Al with Rh in solid solution (450 K)
functional: ML-DFT (r2SCAN)
Gibbs free energy of grain boundary segregation: -0.52 eV